Properties predicted by machine learning (not first-principles results):

formula  symmetry  case  functional  remark  result
NbTiO₃N  P2₁, #4  (101̄)-oriented surface, from the bulk band edges  ML-HSE06  -  E_vac − E_VBM 7.58 eV
a-As₅₁S₄₉  -  -  ML-HSE06  a learned potential made the glass  predicted band gap (tail states excluded) 2.43 eV
V₆Si₅(010) (Ibam) on a Cs₂Se₃(010) (Cmc2₁) substrate  -  -  ML-r²SCAN+rVV10  this method failed a lab check  work of separation (WoS) 1.31 J/m²
amorphous Ti61Si26Rh13 oxynitride with 29% N  -  -  ML-r2SCAN  a learned potential made the glass  energy of formation -2.22 eV per atom
CdSe/Hg₀.₁₂₅Cd₀.₈₇₅S₀.₁₂₅Te₀.₈₇₅ heterostructure on a (110) CdTe substrate  -  -  ML-HSE06 + SOC  this method failed a lab check  electron barrier from CdSe into Hg₀.₁₂₅Cd₀.₈₇₅S₀.₁₂₅Te₀.₈₇₅ 0.45 eV
SrBa₄Ge₃  I4/mcm, #140  (101)-oriented surface  ML-r2SCAN  -  work function Φ 2.32 eV
Gd₃Si₅ on an InAs(110) substrate  -  -  ML-r2SCAN  -  interface energy -0.14 J/m²
Cd₀.₃₇₅Mg₀.₆₂₅S₀.₁₈₇₅Te₀.₈₁₂₅/Hg₀.₃₇₅Cd₀.₆₂₅Se₀.₅₆₂₅Te₀.₄₃₇₅ heterostructure on a (110) GaSb substrate  -  -  ML-HSE06 + SOC  this method failed a lab check  hole barrier from Cd₀.₃₇₅Mg₀.₆₂₅S₀.₁₈₇₅Te₀.₈₁₂₅ into Hg₀.₃₇₅Cd₀.₆₂₅Se₀.₅₆₂₅Te₀.₄₃₇₅ -0.36 eV
Ta3Zn4Si4  Immm  (105) surface  ML-r²SCAN+rVV10  -  surface energy σ 1.22 J/m²
2L-V₂S₅  -  -  ML-r²SCAN+rVV10  this method failed a lab check  reversible work of separation per unit interface area 0.324 J/m²
amorphous 88.9SiO₂–5.6P₂O₅–5.6La₂O₃ (mol%)  -  -  ML-r²SCAN+rVV10  a learned potential made the glass  formation energy E_f -2.98 eV per atom
Rh₂AgGa₁₅Ca  I4/mmm, #139  -  ML-PBEsol  -  electrical resistivity at 300 K 41.5 uOhm cm
InNi₂Nb₂  P4₂/mnm, #136  (101)-oriented surface  ML-r2SCAN  -  work function Φ 4.30 eV
amorphous Hf0.5Mg0.5O0.91N0.39 on GaN  -  -  ML-r²SCAN with hybrid band edges  a learned potential made the glass; this method failed a lab check  conduction-edge offset (Hf₀.₅Mg₀.₅O₀.₉₁N₀.₃₉ minus GaN) 1.10 eV
NbCr₃Sb₂Pd₃O₁₈  P4mm, #99  -  ML-r2SCAN  -  bulk modulus B0 222 GPa
R-3c Al2O3(01-12) on Imm2 SrSi6N8(010), fit 2  -  -  ML-r²SCAN+rVV10  this method failed a lab check  work of separation (WoS) 2.11 J/m²
a-Ge₂₈Sn₂₂Te₃₈S₁₂  -  -  ML-r²SCAN+rVV10  a learned potential made the glass  Young's modulus (Y) 28.5 GPa
C₂₄H₁₈N₁₀O₁₀  P1̄, #2  -  ML-r²SCAN+rVV10  -  electron effective mass 7.2 m_e
Al₂HgSe₄  I4̄, #82  (116)-oriented surface  ML-r2SCAN  -  E_vac − E_VBM 6.02 eV
CsTh2As2P  P3m1  -  ML-HSE06  -  predicted VBM–CBM gap 1.15 eV
Eu on an InGaP₂(001) substrate  -  -  ML-r2SCAN  -  interface energy -3.00 J/m²
Ir₂Hf₃Sc  C2, #5  -  ML-PBEsol  -  electrical resistivity at 300 K 110 uOhm cm
W(110) on Ca-ended CaZrO3(010) (orthorhombic perovskite structure)  -  -  ML-r²SCAN+rVV10 with HSE06 band edges  -  Ec − EF at the interface 1.24 eV
CdK₂O₂  Ibam, #72  (010)-oriented surface  ML-r²SCAN+rVV10  -  E_vac − E_VBM 3.03 eV
amorphous 30.7Al₂O₃–34SiO₂–23.5HfO₂–11.8SrO (mol%)  -  -  ML-r2SCAN  a learned potential made the glass  total dielectric constant (electronic + ionic) 8.9
FeNiS₄  P2₁/c, #14  -  ML-r²SCAN and PBEsol+U  -  low-frequency dielectric constant 18.8
Pt₂SiP₆  P2₁/c, #14  -  ML-r2SCAN  -  formation enthalpy -0.56 eV per atom
BiB₃O₆  P2₁/c, #14  interstitial vanadium atom, in the growth that favours it most  ML-r²SCAN with HSE06 band edges  further charges may be stable  defect formation energy at mid-gap 1.68 eV
Pd₂Eu₃  R3̄, #148  -  ML-r2SCAN  -  plasma frequency 1.81 eV
C₁₆H₈N₆  P2₁/c, #14  -  ML-r²SCAN+rVV10  -  predicted VBM–CBM gap 2.34 eV
Sr₄EuO₁₀Bi₃  Cm, #8  Sr vacancy migration, ion charge: 2, path: the easiest  ML-HSE06 on a learned potential's paths  -  migration energy 1.04 eV
InSc₃S₂  P6₃22, #182  -  ML-PBEsol  -  shear modulus 47.3 GPa